These calculated values have been blurred a little, so none is exact

Calculations on C substituting for Ga adjacent to one As atom in place of a host N atom in wurtzite GaN with approximate HSE06 (remark: As_N–C_Ga can rearrange into a lower defect) yield a defect-pair binding energy for As_N(+1) + C_Ga(+2) → As_N–C_Ga(+3) of 1.55 eV.